A fitted model's guesses for possibly hypothetical materials (not simulated directly):

ML-r2SCAN meta-GGA predicts that In2GaSbS4 (Pmn21) has a m*h,∥c of 0.77 m_e.
ML-r2SCAN+rVV10 predicts that C12H8Cl2CoS4 (Pnnm) has a m*h,∥c of 2.52 m_e.
ML-r2SCAN+rVV10 gives Ca5As2O2 (C2/m) a m*h,∥c of 0.59 m_e.
ML-r2SCAN meta-GGA predicts that Zn2SiSnHg2Te6 (Pna21) has a m*h,∥c of 0.66 m_e.
ML-r2SCAN meta-GGA gives Sc2AgBiSe4O16 (R-3) a m*h,∥c of 16.1 m_e.
ML-r2SCAN meta-GGA gives Li3CuO2F2 (Cmmm) a m*h,∥c of 2.13 m_e.
ML-r2SCAN+rVV10 gives Rb3AlSb2 (P21/c) a m*h,∥c of 2.24 m_e.
ML-r2SCAN meta-GGA predicts that Ca6Zr5OS15 (C2221) has a m*h,∥c of 0.86 m_e.